Approximate values from a learned model for known or invented materials:

glassy Te₅₂Si₂₆Se₂₂ by ML-r2SCAN+rVV10 (remark: a learned potential made the glass) => gravimetric density 4.30 g/cc
amorphous Si36Ta28La20Cu16 oxide by ML-r2SCAN+rVV10 (remark: a learned potential made the glass) => gravimetric density 5.42 g/cc
amorphous Si74Lu26 oxynitride with 39% N by ML-r2SCAN+rVV10 (remark: a learned potential made the glass) => gravimetric density 4.48 g/cc
glassy SiO₂-B₂O₃-Y₂O₃ (molar ratio 75:15:10) by ML-r2SCAN+rVV10 (remark: a learned potential made the glass) => gravimetric density 2.69 g/cc
glassy Si₀.₄₉Y₀.₄Al₀.₁₁O₁.₀₂N₀.₄₈ by ML-r2SCAN+rVV10 (remark: a learned potential made the glass) => gravimetric density 3.90 g/cc
glassy Se₄₆Sb₃₀Ge₁₂Te₁₂ by ML-r2SCAN+rVV10 (remark: a learned potential made the glass) => gravimetric density 5.13 g/cc
amorphous Sb39Pd5S40Te16 by ML-r2SCAN+rVV10 (remark: a learned potential made the glass) => gravimetric density 4.78 g/cc
glassy HfO₂-SiO₂-La₂O₃-Ta₂O₅ (molar ratio 76:12.3:6.1:5.6) by ML-r2SCAN+rVV10 (remark: a learned potential made the glass) => gravimetric density 8.17 g/cc
glassy SiO₂-K₂O-Al₂O₃ (molar ratio 83:12.9:4.1) by ML-r2SCAN+rVV10 (remark: a learned potential made the glass) => gravimetric density 2.23 g/cc
amorphous Si63Al26La11 oxynitride with 28% N by ML-r2SCAN+rVV10 (remark: a learned potential made the glass) => gravimetric density 3.27 g/cc
melt-quenched amorphous Al₆₂Mo₂₄Nb₁₄ by ML-r²SCAN (remark: a learned potential made the glass) => gravimetric density 5.64 g/cc
glassy Si₀.₆₂Sr₀.₃₈O₁.₁N₀.₃₅ by ML-r2SCAN+rVV10 (remark: a learned potential made the glass) => gravimetric density 3.46 g/cc
amorphous Al0.53B0.47OxNy (N/(N+O) = 0.25) by ML-r2SCAN+rVV10 (remark: a learned potential made the glass) => gravimetric density 2.65 g/cc
amorphous Al50La36Y14 oxide by ML-r2SCAN+rVV10 (remark: a learned potential made the glass) => gravimetric density 4.78 g/cc
amorphous Al37Si33B30 oxynitride with 50% N by ML-r2SCAN+rVV10 (remark: a learned potential made the glass) => gravimetric density 2.71 g/cc
glassy TeO₂-HfO₂ (molar ratio 86:14) by ML-r2SCAN+rVV10 (remark: a learned potential made the glass) => gravimetric density 5.93 g/cc